film of BePd on Si(110), with Au segregated at the interface by ML-r²SCAN → interface energy per unit area 0.60 J/m^2
film of NbSi$_2$ on GaN(0001) by ML-r²SCAN → interface energy per unit area 1.78 J/m^2
film of CuAl$_2$ on In$_2$AsP(110) by ML-r²SCAN → interface energy per unit area 0.74 J/m^2
film of YSn$_3$ on InGaAs$_2$(110) by ML-r²SCAN → interface energy per unit area 0.09 J/m^2
ScNi on SiGe(110) by ML-r²SCAN → interface energy per unit area -0.57 J/m^2
film of Au$_2$Bi on InGaAs$_2$(110) by ML-r²SCAN → interface energy per unit area 0.41 J/m^2
ScRe2 on 4H-SiC(000-1) by ML-r²SCAN → interface energy per unit area 0.99 J/m^2
film of MoIr$_3$ on CdS(10-10) by ML-r²SCAN → interface energy per unit area 1.65 J/m^2
film of Au$_3$In on SiGe(110) by ML-r²SCAN → interface energy per unit area 0.51 J/m^2
film of YRh$_5$ on AlGaSb$_2$(001) by ML-r²SCAN → interface energy per unit area -1.13 J/m^2
film of Be$_5$Au on H-terminated diamond(110) by ML-r²SCAN → interface energy per unit area 0.58 J/m^2
CoSi on ZnTe(001) by ML-r²SCAN → interface energy per unit area 1.93 J/m^2
film of TiNi$_2$Ga on GaN(10-10) by ML-r²SCAN → interface energy per unit area 1.01 J/m^2
film of ScSi on diamond(111) by ML-r²SCAN → interface energy per unit area 2.78 J/m^2
CrB on ZnS(001) by ML-r²SCAN → interface energy per unit area 2.31 J/m^2
TaPd3 on GaN(10-10) by ML-r²SCAN → interface energy per unit area 1.38 J/m^2
film of TiZn$_2$ on CdS(10-10) by ML-r²SCAN → interface energy per unit area 0.10 J/m^2
LaPd5 on AlAs(110) by ML-r²SCAN → interface energy per unit area 0.00 J/m^2
film of Cr$_3$Ge on AlSb(110) by ML-r²SCAN → interface energy per unit area 1.68 J/m^2
HfN on 4H-SiC(0001) by ML-r²SCAN → interface energy per unit area 0.67 J/m^2
film of NbCrN on BeTe(110) by ML-r²SCAN → interface energy per unit area 0.43 J/m^2
film of RhBi on SiGe(100) by ML-r²SCAN → interface energy per unit area -0.28 J/m^2
PtSn on CdTe(110) by ML-r²SCAN → interface energy per unit area 0.78 J/m^2
film of V$_5$Si$_3$ on ZnTe(001) by ML-r²SCAN → interface energy per unit area 1.69 J/m^2